formula	symmetry	system	functional	ionisation energy [eV]
Ba2GaSbO6	Fm-3m	(311) surface	ML-r²SCAN	4.72
monoclinic rhodium orthovanadate	C2/c, monoclinic	(010) surface plane	ML-r²SCAN	6.79
triclinic C12H18N8O2	P-1, triclinic	(101) surface plane	ML-r2SCAN+rVV10	5.81
NaFeO2	P41212	(110) surface	ML-r²SCAN	4.24